# Estimates from a network trained on simulations for materials that may not exist (not first-principles results)

We ran an ML model of the study of a defect (r2SCAN+rVV10, against HSE06's band edges) on Cr incorporated on the Mg sublattice (CrMg) in MgTe [P63/mmc, hexagonal] (remark: further charges may be stable) and found that its E_form (mid-gap Fermi level, growth conditions favoring the defect) is 0.4 eV.
When As on Si's site in Si [Fd-3m] is calculated with an ML model of the study of a defect (r2SCAN, against HSE06's band edges) (remark: further charges may be stable), the E_form (mid-gap Fermi level, growth conditions favoring the defect) is 0.3 eV.
When a Fe interstitial (Fe_i) in wurtz-stannite Cu2CdSiSe4 is calculated with an ML model of the study of a defect (r2SCAN, against HSE06's band edges) (remark: further charges may be stable), the E_form (mid-gap Fermi level, growth conditions favoring the defect) is 2.3 eV.
We ran an ML model of the study of a defect (r2SCAN, against HSE06's band edges) on interstitial H in Sc2Mo3O12 [Pbcn] (remark: further charges may be stable) and found that its E_form (mid-gap Fermi level, growth conditions favoring the defect) is 0.0 eV.
We ran ML-r2SCAN with HSE06 band edges on S incorporated on the O sublattice (SO) in Bi2O3 [P21/c, monoclinic] (in the growth that favours it most) (remark: further charges may be stable) and found that its energy of defect formation with the Fermi level at the gap centre is 1.6 eV.
We ran ML-r2SCAN+rVV10 with HSE06 band edges on C incorporated on the As sublattice (CAs) in HgGa4As4Se [R3m, rhombohedral] (in the growth that favours it most) (remark: further charges may be stable) and found that its energy of defect formation with the Fermi level at the gap centre is 2.5 eV.
When a Cs-site vacancy (VCs) in ordered Cs1.5K0.5CuAs [Pm, monoclinic] (in the growth that favours it most) is calculated with ML-r2SCAN with HSE06 band edges (remark: further charges may be stable), the energy of defect formation with the Fermi level at the gap centre is 0.4 eV.
When an Ag self-interstitial (Ag_i) in AgP2O6 [Cmcm, orthorhombic] (in the growth that favours it most) is calculated with ML-r2SCAN with HSE06 band edges (remark: further charges may be stable), the energy of defect formation with the Fermi level at the gap centre is 0.8 eV.
We ran ML-r2SCAN with HSE06 band edges on Nb incorporated on the F sublattice (NbF) in SrSiF6 [Pmn21, orthorhombic] (in the growth that favours it most) (remark: further charges may be stable) and found that its energy of defect formation with the Fermi level at the gap centre is 3.3 eV.
When F incorporated on the Te sublattice (FTe) in ordered CuIn0.5Al0.5Te2 [I-42m, tetragonal] (in the growth that favours it most) is calculated with ML-r2SCAN+rVV10 with HSE06 band edges (remark: further charges may be stable), the energy of defect formation with the Fermi level at the gap centre is 2.4 eV.
We ran ML-r2SCAN with HSE06 band edges on Mg on Ga's site in ZnInGaO4 [Cmcm] (in the growth that favours it most) (remark: further charges may be stable) and found that its energy of defect formation with the Fermi level at the gap centre is 1.2 eV.
We ran ML-r2SCAN with HSE06 band edges on a S-site vacancy (VS) in SWO4 [Pbcm, orthorhombic] (in the growth that favours it most) (remark: further charges may be stable) and found that its energy of defect formation with the Fermi level at the gap centre is 1.6 eV.
We ran ML-r2SCAN+rVV10 with HSE06 band edges on a La-on-Ag antisite defect (LaAg) in LaAgSe2 [P-421m, tetragonal] (in the growth that favours it most) (remark: further charges may be stable) and found that its energy of defect formation with the Fermi level at the gap centre is 2.1 eV.
We ran ML-r2SCAN with HSE06 band edges on a Pr dopant on a Cu site in monoclinic Cu2GeSe3 [Cc] (in the growth that favours it most) (remark: further charges may be stable) and found that its energy of defect formation with the Fermi level at the gap centre is 2.6 eV.
When a Li interstitial (Li_i) in ordered In0.25Al0.75Sb [Pmn21, orthorhombic] is calculated with an ML model of the study of a defect (r2SCAN, against HSE06's band edges) (remark: further charges may be stable), the E_form (mid-gap Fermi level, growth conditions favoring the defect) is 0.6 eV.
We ran ML-r2SCAN with HSE06 band edges on Li incorporated on the Mg sublattice (LiMg) in Mg5ZnO6 [C2/m, monoclinic] (in the growth that favours it most) (remark: further charges may be stable) and found that its energy of defect formation with the Fermi level at the gap centre is -0.7 eV.
We ran an ML model of the study of a defect (r2SCAN, against HSE06's band edges) on Na incorporated on the Cd sublattice (NaCd) in ZrCd4GeO8 [C2/m, monoclinic] (remark: further charges may be stable) and found that its E_form (mid-gap Fermi level, growth conditions favoring the defect) is 0.9 eV.
When an O-site vacancy (VO) in Sr2GaAsO6 [I4/m, tetragonal] (in the growth that favours it most) is calculated with ML-r2SCAN with HSE06 band edges (remark: further charges may be stable), the energy of defect formation with the Fermi level at the gap centre is -0.2 eV.
We ran ML-r2SCAN+rVV10 with HSE06 band edges on a Cu-on-Pu antisite defect (CuPu) in TlCuPu2S4 [Cmcm, orthorhombic] (in the growth that favours it most) (remark: further charges may be stable) and found that its energy of defect formation with the Fermi level at the gap centre is 0.9 eV.
We ran ML-r2SCAN with HSE06 band edges on Cr incorporated on the Al sublattice (CrAl) in AlN [P42/mnm, tetragonal] (in the growth that favours it most) (remark: further charges may be stable) and found that its energy of defect formation with the Fermi level at the gap centre is 1.6 eV.
We ran ML-r2SCAN with HSE06 band edges on Pd on Ag's site in Ba3Sr2V15Ag5O45 [P212121] (in the growth that favours it most) (remark: further charges may be stable) and found that its energy of defect formation with the Fermi level at the gap centre is 1.1 eV.
We ran an ML model of the study of a defect (r2SCAN, against HSE06's band edges) on a Co interstitial (Co_i) in AgCu2NbSe4 [P-42m, tetragonal] (remark: further charges may be stable) and found that its E_form (mid-gap Fermi level, growth conditions favoring the defect) is 1.9 eV.
When a H interstitial (H_i) in Ag3Ge5P6 [I-43m, cubic] is calculated with an ML model of the study of a defect (r2SCAN, against HSE06's band edges) (remark: further charges may be stable), the E_form (mid-gap Fermi level, growth conditions favoring the defect) is 1.5 eV.
We ran ML-r2SCAN+rVV10 with HSE06 band edges on Sn on Sb's site in RbSb [P21/c] (in the growth that favours it most) (remark: further charges may be stable) and found that its energy of defect formation with the Fermi level at the gap centre is 0.5 eV.
When S vacancy in Cu2FeCrTe2S2 [C2] (in the growth that favours it most) is calculated with ML-r2SCAN with HSE06 band edges (remark: further charges may be stable), the energy of defect formation with the Fermi level at the gap centre is 1.9 eV.
When Pd incorporated on the Ge sublattice (PdGe) in In4GeS4 [Pa-3, cubic] is calculated with an ML model of the study of a defect (r2SCAN, against HSE06's band edges) (remark: further charges may be stable), the E_form (mid-gap Fermi level, growth conditions favoring the defect) is 2.5 eV.
We ran ML-r2SCAN+rVV10 with HSE06 band edges on La incorporated on the Cd sublattice (LaCd) in Cu2CdGeTeSe3 [Cm, monoclinic] (in the growth that favours it most) (remark: further charges may be stable) and found that its energy of defect formation with the Fermi level at the gap centre is 1.6 eV.
We ran ML-r2SCAN with HSE06 band edges on Co on Rb's site in Rb3CoO2 [P42/m] (in the growth that favours it most) (remark: further charges may be stable) and found that its energy of defect formation with the Fermi level at the gap centre is 2.3 eV.
We ran an ML model of the study of a defect (r2SCAN, against HSE06's band edges) on a H interstitial (H_i) in ordered Mg0.5Cd0.5Te [R3m, rhombohedral] (remark: further charges may be stable) and found that its E_form (mid-gap Fermi level, growth conditions favoring the defect) is 2.0 eV.
When a Hg-site vacancy (VHg) in HgB2S4 [Cccm, orthorhombic] (in the growth that favours it most) is calculated with ML-r2SCAN+rVV10 with HSE06 band edges (remark: further charges may be stable), the energy of defect formation with the Fermi level at the gap centre is 0.7 eV.
We ran ML-r2SCAN+rVV10 with HSE06 band edges on an As-on-Se antisite defect (AsSe) in As2Se3 [P-6m2, hexagonal] (in the growth that favours it most) (remark: further charges may be stable) and found that its energy of defect formation with the Fermi level at the gap centre is 0.6 eV.
We ran ML-r2SCAN with HSE06 band edges on an O self-interstitial (O_i) in Lu3Ta3Be15ZnO28 [P2/m, monoclinic] (in the growth that favours it most) (remark: further charges may be stable) and found that its energy of defect formation with the Fermi level at the gap centre is 2.3 eV.